A fitted model's guesses for known or invented materials (not calculations).

cubic In₂Ge₂O₇, point defect Cl_O; ML-HSE06 (remark: further charges may be stable); (+1/0) level relative to the valence band maximum 3.15 eV
CaCd₆Sn₆As₃P₁₁ (C2, monoclinic), point defect V_As; ML-r²SCAN with HSE06 band edges (remark: further charges may be stable); (+1/0) level relative to the valence band maximum 0.57 eV